Machine-learning estimates, not calculations

Within ML-estimated r2SCAN+rVV10, the rhombohedral MgTiO3 (01-12)/B1 NaH (100) interface is found to have a separation work of 0.59 J/m².
Within ML-estimated r2SCAN+rVV10, Zn(0001) on VSi2(0001) (C40 structure) (remark: this method has passed no lab check, and failed one on pairs that react) is found to have an ideal work of separation (W_sep) of 1.92 J/m².
the hexagonal WN (10-10)/cubic BaMoO3 (111) interface was studied in ML-estimated r2SCAN+rVV10, where its separation work equals 3.08 J/m².
the face-centered cubic Pt (100)/Chevrel-phase Mo3Te4 (10-11) interface was studied in ML-estimated r2SCAN+rVV10, where its separation work equals 2.06 J/m².
the hexagonal YCu5 (0001)/rhombohedral Y2C (0001) interface was studied in ML-estimated r2SCAN+rVV10, where its separation work equals 2.86 J/m².
Within ML-estimated r2SCAN+rVV10, P213 RhSi(110) on I41/a CaZnF4(101) (remark: this method failed a lab check: work of separation) is found to have a separation work of 1.1 J/m².
Within ML-estimated r2SCAN+rVV10, the rhombohedral B6P (10-11)/orthorhombic LaYO3 (001) interface is found to have a separation work of 2.54 J/m².
the cubic ErSb (100)/tetragonal AgGaSe2 (101) interface was studied in ML-estimated r2SCAN+rVV10 (remark: this method failed a lab check: work of separation), where its separation work equals 0.77 J/m².
the cubic CuCl (100)/monoclinic La2Si2O7 (011) interface was studied in ML-estimated r2SCAN+rVV10, where its separation work equals 1.09 J/m².
Within ML-estimated r2SCAN+rVV10, the tetragonal TiAl3 (001)/face-centered cubic Pt (111) interface is found to have a separation work of 5.13 J/m².
Within ML-estimated r2SCAN+rVV10, the oP10-CrB4 (100)/cubic Fe (100) interface is found to have a separation work of 6 J/m².
R-3m Sr3P2O8(01-15) on Pmc21 AlGaN2(010) [wurtzite (10-10)] was studied in ML-estimated r2SCAN+rVV10, where its separation work equals 1.07 J/m².